Estimates for ideal, clean interfaces

ML-r²SCAN+rVV10 run on film of tetragonal BaCu2O2(001) on tetragonal BiOBr(001) finished: interfacial work of separation = 0.6 J m-2
ML-r²SCAN+rVV10 run on film of rhombohedral Bi3Se4(0001) on fcc Co(110) finished: interfacial work of separation = 2.2 J m-2
ML-r²SCAN+rVV10 run on film of trigonal Ta2C(0001) on fluorite ThO2(111) (remark: this method failed a lab check: work of separation) finished: interfacial work of separation = 1.7 J m-2
ML-r²SCAN+rVV10 run on film of α-CdP2(100) on rhombohedral Ga2O3(01-12) finished: interfacial work of separation = 1.1 J m-2
ML-r²SCAN+rVV10 run on CuAu(101) on LaGaO3(010) (remark: this method failed a lab check: a work of adhesion's change between two substrates) finished: interfacial work of separation = 1.6 J m-2
ML-r²SCAN+rVV10 run on Hf(0001) on CaWO4(112) (scheelite structure) (remark: this method failed a lab check: a work of adhesion's change between two substrates) finished: interfacial work of separation = 2 J m-2
ML-r²SCAN+rVV10 run on film of cubic ZrRh3(111) on cubic SrCl2(111) (remark: this method failed a lab check: work of separation) finished: interfacial work of separation = 0.8 J m-2
ML-r²SCAN+rVV10 run on film of cubic ScAl3(100) on zinc-blende BeTe(110) (remark: this method failed a lab check: work of separation) finished: interfacial work of separation = 0.8 J m-2
ML-r²SCAN+rVV10 run on film of α-Ti3SiC2(10-12) on cubic GaN(110) (remark: this method failed a lab check: work of separation) finished: interfacial work of separation = 2.6 J m-2
ML-r²SCAN+rVV10 run on film of orthorhombic BaPd(010) on rutile IrO2(100) finished: interfacial work of separation = 2.3 J m-2
ML-r²SCAN+rVV10 run on P-4m2 CdZnTe2(001) [zincblende (100)] on I-42d CdSnAs2(100) finished: interfacial work of separation = 0.4 J m-2
ML-r²SCAN+rVV10 run on film of fcc Al(111) on orthorhombic LaRh(010) finished: interfacial work of separation = 2 J m-2
ML-r²SCAN+rVV10 run on Fm-3m Ac(111) on Pm-3m YbHg(110) finished: interfacial work of separation = 1.7 J m-2
ML-r²SCAN+rVV10 run on film of bcc Na(100) on hexagonal NiAs(10-10) finished: interfacial work of separation = 1.5 J m-2
ML-r²SCAN+rVV10 run on film of cubic CoSi2(111) on A15 Cr3Si(111) finished: interfacial work of separation = 5 J m-2
ML-r²SCAN+rVV10 run on film of cubic Laves phase PrPt2(110) on cubic LuS(100) finished: interfacial work of separation = 2.3 J m-2
ML-r²SCAN+rVV10 run on film of AlB2-type YbSi2(11-21) on trigonal ZrTe2(0001) finished: interfacial work of separation = 0.9 J m-2
ML-r²SCAN+rVV10 run on film of rock-salt InTe(100) on fcc Al(111) finished: interfacial work of separation = 0.8 J m-2
ML-r²SCAN+rVV10 run on film of fcc Cu(111) on orthorhombic TiGe2(111) finished: interfacial work of separation = 2.2 J m-2
ML-r²SCAN+rVV10 run on film of antifluorite Ir2P(111) on rhombohedral CdCl2(0001) (remark: this method failed a lab check: work of separation) finished: interfacial work of separation = 0.4 J m-2
ML-r²SCAN+rVV10 run on film of C40 NbGe2(0001) on half-Heusler LiAlSi(110) (remark: this method failed a lab check: work of separation) finished: interfacial work of separation = 1.9 J m-2
ML-r²SCAN+rVV10 run on film of cubic LaMg(100) on cubic Cs2TeBr6(100) (remark: this method failed a lab check: work of separation) finished: interfacial work of separation = 1.4 J m-2
ML-r²SCAN+rVV10 run on Pm-3m ErMg(110) on Cmcm ZrGe2(001) finished: interfacial work of separation = 2.6 J m-2
ML-r²SCAN+rVV10 run on P21/c Ba2Bi2O5(10-1) on Pmmm KAuO2(011) finished: interfacial work of separation = 0.5 J m-2
ML-r²SCAN+rVV10 run on Pm-3m YZn(111) on R-3m PdCoO2(01-12) finished: interfacial work of separation = 3 J m-2
ML-r²SCAN+rVV10 run on film of monoclinic Al2O3(100) on tetragonal PbTiO3(100) finished: interfacial work of separation = 1.9 J m-2
ML-r²SCAN+rVV10 run on P6222 NbSi2(10-11) on F-43m GaN(110) (remark: this method failed a lab check: work of separation) finished: interfacial work of separation = 2.5 J m-2
ML-r²SCAN+rVV10 run on Fm-3m Ac(111) on P63/mmc Lu(0001) finished: interfacial work of separation = 1.9 J m-2
ML-r²SCAN+rVV10 run on film of tetragonal CuAl2(101) on rhombohedral KLaTe2(01-12) (remark: this method failed a lab check: work of separation) finished: interfacial work of separation = 0.8 J m-2
ML-r²SCAN+rVV10 run on I4/mmm TaNi2(110) on Pbam Ru5Si3(110) finished: interfacial work of separation = 4.8 J m-2
ML-r²SCAN+rVV10 run on film of α-Cr2O3(01-12) on foordite SnNb2O6(100) finished: interfacial work of separation = 0.8 J m-2
ML-r²SCAN+rVV10 run on film of monoclinic ScTaO4(110) on tetragonal GeO2(110) finished: interfacial work of separation = 1 J m-2